README: all listed values are machine-learned estimates of what the stated method would give and should not be cited as calculations or measurements. Some random noise has been added.

With surrogate r2SCAN meta-GGA, the interface segregation energy for Te at a site normally held by Ge at an interface site in the hafnium digermanide (C49)/germanium(100) stack (remark: an idealized interface) is about -3.1 eV.
Going by surrogate HSE06 hybrid DFT, the association energy (energy released on pairing) for neutral defects for interstitial F next to interstitial Fe in rutile TiO2 (P42/mnm) should be about 3.08 eV.
Result for one Se atom in place of a host Si atom placed at the gold-on-SiGe(100) interface (remark: an idealized interface), surrogate r2SCAN meta-GGA level, dopant segregation energy (positive if the dopant prefers the semiconductor interior to every interface site): about -1.3 eV.
For the dopant segregation energy (best interface site relative to the semiconductor interior, negative if the interface is preferred) for substitutional Ga on the Si site at the buried interface of scandium-covered SiGe(100) (remark: an idealized interface), the surrogate r2SCAN meta-GGA value is -0.6 eV.
The surrogate r2SCAN meta-GGA prediction for the relaxed adhesion energy (work per area to split the interface, minimized over which surface keeps the impurity) of a layer of titanium nitride (001) on a substrate of Ti-terminated titanium diboride (0001) with O at an areal density of 4.2 nm^-2 sandwiched between them (remark: not checked against measurements) is 1.11 J m⁻².
In surrogate r2SCAN meta-GGA, the relaxed work of adhesion associated with a film of rhodium(111) on α-cristobalite-type silica(111) with 12.4 atoms/nm² of B at the interface (remark: not checked against measurements) is about 1.2 J m⁻².
Q: What is the surrogate HSE06 hybrid DFT interstitial trapping energy (energy before capture minus energy after, neutral charge states throughout) for a vacant site bordered by three As in substitutional positions in elemental silicon (Si) after capturing an interstitial Fe atom? A: 2.59 eV.
Surrogate HSE06 hybrid DFT predicts the neutral-pair binding energy for an added Mn atom on top of the layer as a nearest neighbour of the Cd-on-W substitution in single-layer tungsten disulfide to be 2.68 eV.
